Values estimated by a neural network (not first-principles results).

[ML-r2SCAN+rVV10] Zn2In3Cu3Si4Te4Se12 (Imma, No. 74): hole mass = 1.25 m_e
[ML-r2SCAN+rVV10] Mg3In6Po4Te8 (C2/c): hole mass = 0.87 m_e
[ML-r2SCAN] ScGeO3 (P-31m, No. 162): hole mass = 0.98 m_e
[ML-r2SCAN] BaMg2MoN4 (Pmn21, No. 31): hole mass = 2.08 m_e
[ML-r2SCAN+U] CoInTeO6 (P42nm, No. 102): hole mass = 4.2 m_e
[ML-r2SCAN] KNaRuF6 (P312, No. 149): hole mass = 38 m_e
[ML-r2SCAN] SrNb2O6 (P63/mcm, No. 193): hole mass = 2.23 m_e
[ML-r2SCAN+rVV10] Ba2MnAs2 (P4/nnc, No. 126): hole mass = 1.20 m_e
[ML-r2SCAN] RaCaMgScGaN4 (P1, No. 1): hole mass = 1.95 m_e
[ML-r2SCAN+rVV10] C8H13Cl2NO4 (P21, No. 4): hole mass = 10.4 m_e
[ML-r2SCAN] AgZnPO4 (I-4, No. 82): hole mass = 4.6 m_e
[ML-r2SCAN] Na4SrU3N8 (R-3m, No. 166): hole mass = 1.95 m_e
[ML-r2SCAN] KTaN2 (Fd-3m, No. 227): hole mass = 0.58 m_e
[ML-r2SCAN] Ta2O5(CO2) (P21/c, No. 14): hole mass = 5.1 m_e
[ML-r2SCAN+rVV10] C7H10FO7PS (P-1, No. 2): hole mass = 10.9 m_e
[ML-r2SCAN+rVV10] PbOsBr6 (C2/c, No. 15): hole mass = 4.1 m_e
[ML-r2SCAN+rVV10] Fr4In2BiSb (Amm2, No. 38): hole mass = 1.22 m_e
[ML-r2SCAN] Ag(OH)F (P212121): hole mass = 2.23 m_e
[ML-r2SCAN+rVV10] Np5Al5Cu10Se12S8 (P2, No. 3): hole mass = 4.6 m_e
[ML-r2SCAN] SiB2P2C (Cm): hole mass = 0.44 m_e
[ML-r2SCAN] RbMg(NH2)3 (C2/c, No. 15): hole mass = 3.3 m_e
[ML-r2SCAN+rVV10] SrYbAsI (P-4m2, No. 115): hole mass = 32.0 m_e
[ML-r2SCAN+rVV10] Sr2SiH6C7Br3Cl4 (P-1, No. 2): hole mass = 2.88 m_e
[ML-r2SCAN+rVV10] BaSrCdAsP (Cmc21, No. 36): hole mass = 0.48 m_e
[ML-r2SCAN, averaged at 300 K, over all directions] C8H15Cl3N2O4 (P21, No. 4): mean hole mass = 12.0 mₑ
[ML-r2SCAN] Sc7Ta7BeBi14O50 (Imma): hole mass = 2.91 m_e
[ML-HSE06 with spin-orbit coupling where it matters, averaged at 300 K, over all directions] AlBS3 (P61, No. 169): mean hole mass in HSE06 = 1.67 mₑ
[ML-r2SCAN] Zn2AlPN4 (Aem2): hole mass = 1.21 m_e
[ML-r2SCAN] Rb4PaTl2Ga3F20 (I-4m2, No. 119): hole mass = 6.6 m_e
[ML-r2SCAN] K2PO3F (P212121, No. 19): hole mass = 15.9 m_e
[ML-r2SCAN+rVV10] KNa2LiBr4 (Cmcm): hole mass = 2.87 m_e
[ML-r2SCAN+rVV10] RbScGeCl6 (P312, No. 149): hole mass = 18.4 m_e